Estimates, from a fitted model

Columns: ML-estimated band-gap energy [eV]; ML-estimated bulk modulus [GPa]
RbNdSnSe0.4S3.6 (P21): 2.53 25.5
Ge$_{0.09}$In$_{0.91}$Bi$_2$S$_4$ (R-3m): 1.30 43.5
Zr$_{0.82}$Ti$_{0.18}$S$_3$: 1.68 44.8
K2ZnZr3S8: 2.12 42.1
RbLu7Se11: 1.82 49.3
CdAl2Te1.2Se2.8: 2.78 39.2
Sc4Se3O4: 1.38 98
Na2CaSnS4: 3.01 30.9